Sn in No. 229, interstitial Sn (Sn_i) diffusion, path: the easiest
functional: ML-r2SCAN on a learned potential's paths
migration energy: 0.0 eV

BaAl5 in No. 191, vacancy-mediated Al self-diffusion, path: the easiest
functional: ML-r2SCAN on a learned potential's paths
migration energy: 0.6 eV

RaV2O6 in No. 21, vacancy-mediated Ra self-diffusion, ion charge: 2, path: the easiest
functional: ML-r2SCAN on a learned potential's paths
migration energy: 1.7 eV

K2VMo7S16 in P1, V migration by the vacancy mechanism, charge: 1, path: the easiest
functional: ML-HSE06 on a learned potential's paths
migration energy: 1.6 eV